Surrogate-model predictions

Pm-3n V3Sn(111) on P6/mmm ThNi2(0001) / ML-estimated r²SCAN+rVV10 / W_sep 5.07 J/m²
P-4m2 InGaAs2(001) [zincblende (100)] on R-3m CuGaO2(01-12) / ML-estimated r²SCAN+rVV10 / W_sep 0.83 J/m²
P6_3/mmc Er(0001)/I4/mcm CuAl2(110) interface / ML-estimated r²SCAN+rVV10 / W_sep 2.94 J/m²
Cd(0001) on Zr-ended ZrB2(0001) (aluminium diboride structure) / ML-estimated r²SCAN+rVV10 (remark: this method has passed no lab check, and failed one on pairs that react) / W_sep 2.79 J/m²
R-3 Ba2BiSbO6(01-12)/Pm-3m BaZrO3(100) interface / ML-estimated r²SCAN+rVV10 / W_sep 1.64 J/m²
I4_1/amd Sn(110)/Cmcm ScGe(111) interface / ML-estimated r²SCAN+rVV10 / W_sep 1.28 J/m²
Cmcm YGe(001)/Fm-3m Al(111) interface / ML-estimated r²SCAN+rVV10 / W_sep 1.66 J/m²
Im-3m Ra(110)/P6_3mc AlN(11-20) interface / ML-estimated r²SCAN+rVV10 (remark: this method failed a lab check: work of separation) / W_sep 0.9 J/m²
I4/mcm Hf2Ge(101) on P-3m1 MgO2H2(0001) / ML-estimated r²SCAN+rVV10 (remark: this method failed a lab check: work of separation) / W_sep 0.73 J/m²
Pm-3n V3Ge(110)/P4/nmm LaOF(100) interface / ML-estimated r²SCAN+rVV10 (remark: this method failed a lab check: work of separation) / W_sep 1.72 J/m²
F-43m NiMnSb(100)/P6_3/mmc Co(0001) interface / ML-estimated r²SCAN+rVV10 / W_sep 3.59 J/m²
Pbcn FeAl3Si2(100)/Im-3m Mo(100) interface / ML-estimated r²SCAN+rVV10 / W_sep 4.64 J/m²
P-62m SrP(10-10)/Pnma Sb2Se3(100) interface / ML-estimated r²SCAN+rVV10 / W_sep 0.79 J/m²
P6_222 NbSi2(10-10)/Cmc2_1 Ag2GeS3(100) interface / ML-estimated r²SCAN+rVV10 (remark: this method failed a lab check: work of separation) / W_sep 1.6 J/m²
Pmmn RuB2(001) on Ibam SiS2(010) / ML-estimated r²SCAN+rVV10 (remark: this method failed a lab check: work of separation) / W_sep 0.95 J/m²
Fm-3m Ni(100)/I4/mcm Cr5B3(101) interface / ML-estimated r²SCAN+rVV10 / W_sep 5.32 J/m²